The numbers that follow are not calculations or measurements: all are machine-learned estimates of what the specified method would give. Some random noise has been added.

The estimated r²SCAN number for the dopant segregation energy (best interface site relative to the semiconductor interior, negative if the interface is preferred) of an extra O atom between lattice sites sitting between the a-ErLaO₃ film and the Si(100) surface (remark: an idealized interface; a learned potential made the glass) is -0.86 eV.
The table lists the estimated r²SCAN interfacial dopant segregation energy for the Hf₅Ge₃/Si(100) interface with Te on a host lattice site (remark: an idealized interface) as -2.0 eV.
The interface segregation energy (referenced to the dopant inside the semiconductor, negative if the best interface site attracts it) obtained with estimated r²SCAN for an interface between Ti (hcp) and Si(110) containing substitutional B (remark: an idealized interface) is -0.4 eV.
Within estimated r²SCAN, the segregation energy (final minus initial energy as the dopant leaves the semiconductor interior for the best interface site) for a single Nb interstitial at the buried interface of V₃Ge-covered Si(111) (remark: an idealized interface) comes to about -2.85 eV.
For the interfacial segregation energy (energy at the preferred interface site, taking the semiconductor interior as zero) of a single Ta interstitial at the Si(100) face beneath a layer of a-TiO₂ (remark: an idealized interface; a learned potential made the glass), estimated r²SCAN yields -0.9 eV.
At the estimated r²SCAN level, the interface segregation energy (referenced to the dopant inside the semiconductor, negative if the best interface site attracts it) for the Nb₅Si₃/SiGe(100) heterointerface hosting interstitial W (remark: an idealized interface) is about -3.2 eV.
